None of the values below was calculated or measured; each is a machine-learned estimate of what the named method would yield. Some random noise has been added.

[surrogate HSE06] The defect-defect binding energy for vanadium at an interstitial site and one Ba atom in place of a host Ti atom side by side in anatase TiO2 (remark: all defects neutral) is about 4.9 eV.
For the 1NN complex of the Pd interstitial with substitutional Bi on the O site in wurtzite ZnO, the pair binding energy (energy of the isolated neutral defects minus that of the neutral pair) expected from surrogate HSE06 is 1.8 eV.
[surrogate HSE06] The capture energy (drop in energy on adding one neutral interstitial to the neutral cluster) for the complex formed when an extra F atom between lattice sites joins a vacancy with two Si on neighbouring lattice sites in germanium is about 2.08 eV.
Q: What is the surrogate r2SCAN segregation energy per atom (most stable interface position minus a position inside the semiconductor) for the Zr_i defect placed at the V3Ge (relaxed from COD 1538974)-on-Si(111) interface (remark: an idealized interface)? A: -2.64 eV.
The surrogate HSE06 number for the neutral-pair binding energy of Sc2O3 (Ia-3) with one Mn atom in place of a host Sc atom sitting right next to Ga at a site normally held by Sc is 0.6 eV.
For the interfacial work of separation (both surfaces relaxed, impurity retained by the one that binds it more strongly) of Ru(0001) on La2SiO5(-101) (X1 oxyorthosilicate structure) with O at an areal density of 4.1 nm^-2 between them (remark: not checked against measurements), surrogate r2SCAN yields 0.7 J/m2.
The surrogate HSE06 result for the total complex binding energy (summed formation energies of the neutral constituents minus that of the neutral cluster) of a single P3InV defect in Ge is 5.24 eV.
Surrogate r2SCAN+rVV10 | Au(111) deposited over B at an areal density of 3.0 nm^-2 on B-ended aluminium diboride-type NbB2(0001) (remark: this method has passed no lab check, and failed one on pairs that react) | relaxed separation energy per unit area | 1.6 J/m²
Within the surrogate HSE06 approximation, the overall cluster binding energy (all species neutral, positive when more stable than the fully separated parts) for the vacancy-centred GaBe3V cluster in germanium takes the value about 2.4 eV.
System: Te on a host lattice site placed at the amorphous Al2Ti2O7-on-Si(001) interface (remark: an idealized interface; a learned potential made the glass); functional: surrogate r2SCAN; best-site segregation energy (interface minus semiconductor interior): -0.8 eV.
For the Pd_i defect as a nearest neighbour of Bi at a site normally held by O in BeO (P63mc), the surrogate HSE06 association energy (energy released on pairing, with all species neutral) is about 5.6 eV.
For Rh(111) in contact with delafossite-type PdCoO2(01-12) across an interface containing B at a dose of 1.2e15 cm^-2 (remark: not checked against measurements), surrogate r2SCAN gives the relaxed work of separation (cost per unit area of detaching the film, with the impurity on the more favourable face) as 2.3 J/m².
Note on the complex formed when Ti at an interstitial site joins a cluster of three Ga substituted next to a vacancy in silicon: neutral-interstitial binding energy with surrogate HSE06 is about 1.93 eV.
Method: surrogate HSE06; property: pair binding energy (neutral charge states, negative if unbound); structure: a single La atom replacing Ge as a nearest neighbour of a single Si vacancy in SiGe, ordered as zinc blende (the real alloy is random); value: about 3.2 eV.
Property: interface segregation energy (lowest-energy interface site minus semiconductor bulk site); system: the WC/Si(111) interface with the Mo interstitial (remark: an idealized interface); surrogate r2SCAN value: -3.2 eV.
Within surrogate HSE06, the neutral-pair binding energy for Au at an interstitial site and the Mg-on-Ga substitution on neighbouring sites in zinc-blende GaAs comes to 1.2 eV.
Modelling the Sc3In/Si(110) heterointerface hosting the S_Si substitutional defect (remark: an idealized interface) with surrogate r2SCAN, one finds that the interfacial segregation energy is -2.84 eV.
Going by surrogate HSE06, the defect-pair binding energy for the nearest-neighbour pair of a single Nb adatom and a single N adatom in monolayer WS2 (remark: all defects neutral) should be 5.01 eV.
